ML-r²SCAN predicts that Zr2Mn11Zn11 [I4/mmm] (remark: without LO-TO splitting) has a top optical phonon of 269 cm-1.

ML-r2SCAN+rVV10 gives Hf4Te3Se3S2 [P1, no. 1] (remark: without LO-TO splitting) a top optical phonon of 305 cm-1.